Surrogate-model predictions

ML-estimated HSE06 run on β-Si3N4, Cd_Si-Mg_Si complex (remark: shallow levels aren't counted) finished: -2/-3 thermodynamic level below the CBM = 3.62 eV
ML-predicted HSE06 run on θ-Al2O3, Cd_Al-Mn_i complex (remark: shallow levels aren't counted) finished: 0/-1 transition level relative to the CBM (downward) = 1.68 eV
surrogate HSE06 run on HfZrO4 (space group Pc), Fe substituting for Zr as a nearest neighbour of Si on the Zr sublattice, an ordered alloy (remark: shallow levels aren't counted) finished: +3/+2 transition level relative to the CBM (downward) = 5.11 eV
ML-HSE06 run on polar orthorhombic HfO2, carbon on the oxygen site next to an extra, interstitial fluorine atom (remark: shallow levels aren't counted) finished: distance of the +1/0 level below the conduction band = 2.8 eV
ML-estimated HSE06 run on β-Ga2O3, Ba substituting for Ga paired with S replacing an O atom (remark: shallow levels aren't counted) finished: +4/+3 transition level relative to the CBM (downward) = 3.32 eV
ML-predicted HSE06 run on InGaZnO4 (space group P2/m), V_Ga-O_i pair, an ordered alloy (remark: shallow levels aren't counted) finished: transition level below conduction band (-1/-2) = 1.04 eV
ML-estimated HSE06 run on wurtzite GaN (space group P63mc), Mo occupying one Ga site next to the In-on-Ga substitution (remark: shallow levels aren't counted) finished: +2/+1 transition level relative to the CBM (downward) = 1.66 eV
ML-HSE06 run on bulk 2H-WS2, Sn substituting for W beside a N atom occupying a S site (remark: shallow levels aren't counted) finished: energy of the 0/-1 transition below the conduction band bottom = 1.32 eV
ML-HSE06 run on wurtzite AlN, Fe on Al's site next to Zn on Al's site (remark: shallow levels aren't counted) finished: 0/-1 thermodynamic level below the CBM = 4.45 eV
surrogate HSE06 run on cubic Sc2O3 (space group Ia-3), Ge_Sc-S_O pair (remark: shallow levels aren't counted) finished: transition level below conduction band (-1/-3) = 0.32 eV
estimated HSE06 run on 4H-SiC (space group P63mc), nearest-neighbour configuration of substitutional Sb on the C site and Be on the Si sublattice (remark: shallow levels aren't counted) finished: +2/+1 level below the conduction band minimum = 2.91 eV
ML-HSE06 run on diamond (C), Ca at a C site paired with interstitial C (remark: shallow levels aren't counted) finished: ε(+2/+1) measured down from the conduction band edge = 3.54 eV
surrogate HSE06 run on rutile GeO2, complex of one Zn atom in place of a host Ge atom and the Si-on-Ge substitution at nearest-neighbour separation (remark: shallow levels aren't counted) finished: depth of the -1/-2 level below the CBM = 2.41 eV